Estimated by a model fitted to DFT

* monoclinic ZrO2, Fe substituting for Zr paired with Si substituting for Zr: ML-predicted HSE06 (remark: shallow levels aren't counted) (2+/+) defect level above the top of the valence band 0.55 eV
* cubic GaP, Ti substituting for Ga paired with Zr substituting for Ga: ML-predicted HSE06 (remark: shallow levels aren't counted) (2+/+) defect level above the top of the valence band 0.62 eV